compound, space group, system, functional, surface energy per unit area [J/m²]
Cs3SBr(101) slab, "Pnma, no. 62", -, ML-DFT (r2SCAN), 0.14
Li2NdYTe4, P3m1, (01-13) surface, ML-r2SCAN+rVV10, 0.50
Ca2Ga2O2Se3(10-10) slab, "P-3m1, no. 164", -, ML-r2SCAN+rVV10, 0.69
LaPd9Cu3(31-1) slab, "C2/m, no. 12", -, ML-DFT (r2SCAN), 1.50
NiMn2O6(10-10) slab, "P321, no. 150", -, ML-DFT (r2SCAN), 1.13
ThH2Te(011) slab, "Pmmn, no. 59", -, ML-DFT (r2SCAN), 0.59
Eu5As3H, P63/mcm, (10-12) surface, ML-r2SCAN+rVV10, 0.90
Y16Mo15O44(AsO4), P-1, (-113) surface, ML-r2SCAN+U, 1.52
BaCu2Ge2(103) slab, "I4/mmm, no. 139", -, ML-DFT (r2SCAN), 0.66
NiRu3Al4(101) slab, "P4/mmm, no. 123", -, ML-DFT (r2SCAN), 2.62
InGa3Sn(-112) slab, "P-1, no. 2", -, ML-DFT (r2SCAN), 0.44
Ba2ZnN, P3, (0001) surface, ML-DFT-PBEsol, 0.32